* trigonal PdZrS2 (space group P3m1): ML-r2SCAN rigidity modulus 25.5 GPa
* monoclinic Ti24P8H (space group P2), (010) surface plane: ML-r²SCAN+rVV10 E_surf 2.41 J/m^2
* orthorhombic Ag2BiAsS4 (space group Imma), (130) surface plane: ML-r2SCAN ionization potential 4.60 eV
* Zn3In2NpO9 (space group P-3m1): ML-r2SCAN predicted band-gap energy 1.32 eV
* triclinic MgZnNiMnTi4O12 (space group P1): ML-r²SCAN+U rigidity modulus 72 GPa
* Bi4Se3(0001) [R-3m]/HfO2(011) [Pbca] stack: ML-r²SCAN+rVV10 (remark: this method failed a lab check) ideal work of separation (W_sep) 0.51 J/m^2
* tetragonal NbNiIr2 (space group P4/mmm): ML-r2SCAN B_0 296 GPa
* tetragonal Ag2BeSnS4 (space group I-4), Si_S center: ML-DD-RSH-CAM (remark: further charges may be stable) trap level E_t − E_v (0/-) 1.75 eV